Estimated by a model fitted to DFT

{"formula": "Au(111)/Cu2SnTe3(101) interface", "xc": "ML-predicted r2SCAN+rVV10", "work of separation [J m⁻²]": 1.26}
{"formula": "Bi(0001)/TiGa3(101) interface", "xc": "ML-predicted r2SCAN+rVV10", "work of separation [J m⁻²]": 1.04}
{"formula": "fcc Co(110)/KErS2(10-14) interface", "xc": "ML-predicted r2SCAN+rVV10", "remark": "this method failed a lab check: work of separation", "work of separation [J m⁻²]": 1.33}
{"formula": "Hf(0001)/PdHg(110) interface", "xc": "ML-predicted r2SCAN+rVV10", "work of separation [J m⁻²]": 3.57}
{"formula": "SrHg(100)/TaB2(10-11) interface", "xc": "ML-predicted r2SCAN+rVV10", "work of separation [J m⁻²]": 1.87}
{"formula": "Ibam SiSe2(100) on C2/m As2Te3(100)", "xc": "ML-predicted r2SCAN+rVV10", "work of separation [J m⁻²]": 0.17}
{"formula": "Pm-3m YbIn(110) on Pm-3m TiRu(110)", "xc": "ML-predicted r2SCAN+rVV10", "work of separation [J m⁻²]": 2.95}
{"formula": "Pm-3m HoHg(111) on R-3m Bi4Se3(0001)", "xc": "ML-predicted r2SCAN+rVV10", "work of separation [J m⁻²]": 2.55}
{"formula": "Cmcm BaZnOS(010) on R-3m CaUO4(01-12)", "xc": "ML-predicted r2SCAN+rVV10", "work of separation [J m⁻²]": 0.78}
{"formula": "Co2FeGa(111)/YGe(001) interface", "xc": "ML-predicted r2SCAN+rVV10", "work of separation [J m⁻²]": 3.15}
{"formula": "Cs(110)/cubic GeTe(110) interface", "xc": "ML-predicted r2SCAN+rVV10", "remark": "this method failed a lab check: work of separation", "work of separation [J m⁻²]": 0.74}
{"formula": "Pm-3m NbO(100) on Fm-3m LaS(100)", "xc": "ML-predicted r2SCAN+rVV10", "work of separation [J m⁻²]": 2.2}
{"formula": "NiSi2(111)/WSi2(110) interface", "xc": "ML-predicted r2SCAN+rVV10", "work of separation [J m⁻²]": 2.62}
{"formula": "Imma BaPbO3(100) on R-3c ScBO3(10-11)", "xc": "ML-predicted r2SCAN+rVV10", "work of separation [J m⁻²]": 1.15}
{"formula": "VP(10-10)/ScPt(110) interface", "xc": "ML-predicted r2SCAN+rVV10", "work of separation [J m⁻²]": 2.31}
{"formula": "IrO2(110)/Pd2Ge(10-10) interface", "xc": "ML-predicted r2SCAN+rVV10", "work of separation [J m⁻²]": 2.14}